Approximate values from a learned model.

Task: estimate the ML-DFT-r2SCAN result for Cr2ScYS6 in P6_322, #182.
Answer: isotopically pure average lattice thermal conductivity at 300 K (r2SCAN, BTE) 5.3 W m-1 K-1

Q: What does ML-DFT-r2SCAN give for RbInS2O8 in R-3, #148 (for T = 300 K)?
A: The lattice thermal conductivity without isotope scattering is 1.29 W m-1 K-1.

Q: What does ML-DFT-r2SCAN give for Li2BeGeO4 in Pmn21 (at 300 K)?
A: The lattice thermal conductivity without isotope scattering is 26.0 W m-1 K-1.

Task: estimate the ML-DFT-r2SCAN result for Bi8Se9S3 in P-4m2, #115.
Answer: isotopically pure average lattice thermal conductivity at 300 K (r2SCAN, BTE) 0.85 W m-1 K-1

Q: What does ML-DFT-r2SCAN give for Mg6LuNaS8 in Fm-3m, #225?
A: The isotopically pure average lattice thermal conductivity at 300 K (r2SCAN, BTE) is 4.0 W m-1 K-1.

Q: What does ML-DFT-r2SCAN give for Ba3(BO3)P in P63/mmc (at 300 K)?
A: The lattice thermal conductivity without isotope scattering is 1.73 W m-1 K-1.

Task: estimate the ML-r2SCAN+rVV10 result for In3KSe7 in P-3, #147 (for T = 300 K).
Answer: lattice thermal conductivity without isotope scattering 0.74 W m-1 K-1

Q: What does ML-DFT-r2SCAN give for Ag2HgSnS4 in I-42m (at 300 K)?
A: The lattice thermal conductivity without isotope scattering is 0.44 W m-1 K-1.

Task: estimate the ML-DFT-r2SCAN result for CeLa2GeS6 in P2_1/c, #14 (temperature: 300).
Answer: isotopically pure average lattice thermal conductivity at 300 K (r2SCAN, BTE) 1.18 W m-1 K-1

Task: estimate the ML-DFT-r2SCAN result for Ag3InAl2Se3S3 in P6_3, #173 (temperature: 300).
Answer: isotopically pure average lattice thermal conductivity at 300 K (r2SCAN, BTE) 0.46 W m-1 K-1

Q: What does ML-DFT-r2SCAN give for ZnMgSc2S5 in Cmc2_1, #36 (for T = 300 K)?
A: The lattice thermal conductivity without isotope scattering is 3.4 W m-1 K-1.

Task: estimate the ML-DFT-r2SCAN result for ScInGa3N5 in I4/m (temperature: 300).
Answer: isotopically pure average lattice thermal conductivity at 300 K (r2SCAN, BTE) 35 W m-1 K-1

Q: What does ML-DFT-r2SCAN give for Rb2KCs3Te9 in Cmc2_1, #36 (for T = 300 K)?
A: The lattice thermal conductivity without isotope scattering is 0.278 W m-1 K-1.

Task: estimate the ML-DFT-r2SCAN result for Sn3Mg4GeN8 in P2_1, #4 (for T = 300 K).
Answer: lattice thermal conductivity without isotope scattering 39 W m-1 K-1

Task: estimate the ML-DFT-r2SCAN result for Zr3ZnO6 in P-1 (at 300 K).
Answer: lattice thermal conductivity without isotope scattering 4.2 W m-1 K-1

Q: What does ML-r2SCAN+rVV10 give for Au2HgAg2Tm2S6 in C2/m, #12?
A: The isotopically pure average lattice thermal conductivity at 300 K (r2SCAN, BTE) is 1.04 W m-1 K-1.

Q: What does ML-DFT-r2SCAN give for Sr2LaAgF8 in P-1 (at 300 K)?
A: The lattice thermal conductivity without isotope scattering is 1.86 W m-1 K-1.

Task: estimate the ML-DFT-r2SCAN result for Al4Ga3AgTl2S12 in P2_1, #4.
Answer: isotopically pure average lattice thermal conductivity at 300 K (r2SCAN, BTE) 0.46 W m-1 K-1

Task: estimate the ML-r2SCAN+U result for CoNa2P2O7 in P-42_1m, #113 (for T = 300 K).
Answer: lattice thermal conductivity without isotope scattering 1.16 W m-1 K-1

Task: estimate the ML-DFT-r2SCAN result for chalcopyrite BeGeAs2 (temperature: 300).
Answer: isotopically pure average lattice thermal conductivity at 300 K (r2SCAN, BTE) 55 W m-1 K-1

Q: What does ML-DFT-r2SCAN give for Mg3As2 in I-42d, #122 (temperature: 300)?
A: The isotopically pure average lattice thermal conductivity at 300 K (r2SCAN, BTE) is 4.8 W m-1 K-1.

Q: What does ML-DFT-r2SCAN give for RuOI in P2_1/c, #14?
A: The isotopically pure average lattice thermal conductivity at 300 K (r2SCAN, BTE) is 10.2 W m-1 K-1.

Task: estimate the ML-r2SCAN+rVV10 result for Bi2Ca4O in I4mm, #107.
Answer: isotopically pure average lattice thermal conductivity at 300 K (r2SCAN, BTE) 2.76 W m-1 K-1

Task: estimate the ML-DFT-r2SCAN result for ScYO3 in P6_3cm, #185.
Answer: isotopically pure average lattice thermal conductivity at 300 K (r2SCAN, BTE) 10.9 W m-1 K-1